ML-BEEF-vdW, on RPBE's structures predicts that the (010) facet of Zr3Mn2Ru4 (P-1) has an adsorption energy ΔE_O calculated with the BEEF-vdW functional of -2.4 eV.
an ML model of a dielectric-dependent hybrid + SOC predicts that Sr0.5Ca0.5SnO3/La0.5Y0.5Ga0.25Sc0.75O3 on SrTiO3(001) (remark: this method failed a lab check) has a valence-band edge of the first layer above that of the second layer of -0.8 eV.
ML-DFT-r2SCAN predicts that AgZr2S4 (Fd-3m) has a room-temperature resistivity of 99 uOhm cm.
ML-HSE06 + SOC gives InAsP (P content 50%)/In0.9375Al0.0625As0.5P0.5 on a (110) InP substrate (remark: this method failed a lab check) a valence-band edge of the first layer above that of the second layer of 0.1 eV.
ML-DFT-r2SCAN gives La2CeN3 (C2/c) a formation enthalpy of -1.6 eV/atom.
an ML model of a learned potential predicts that glassy 91.3MgO-8.7La2O3 (mol%) has a dens. of 3.8 g/cm^3.
ML-DFT-PBEsol gives V2AlPd (P6_3/mmc) a formation enthalpy of -0.3 eV/atom.
ML-DFT-r2SCAN predicts that LaPaB4C2 (P1) has a shear modulus G of 109 GPa.
ML-DFT-r2SCAN gives Hf2Ti3Ir (P6_3/mmc) a formation enthalpy of -0.4 eV/atom.
ML-r2SCAN+rVV10 with HSE06 band edges gives C2/m ZnV2O6(001) on Cmc21 Ge2ON2(110) a valence-band edge of the film above that of the substrate of -0.4 eV.
ML-r2SCAN with HSE06 band edges predicts that the SrSi/AlN(000-1) metal-semiconductor junction (remark: this method failed a lab check) has a Schottky barrier to the conduction band of 3.1 eV.
ML-DFT-r2SCAN predicts that Mn2Al6Ga4BiAu3 (P312) has a plasma frequency ω_p of 3.8 eV.